Approximate values from a learned model (not first-principles results)

Calculations on PdZr7W16O64 (R3) with ML-DFT-r2SCAN yield an estimated minimum direct band gap of 2.09 eV.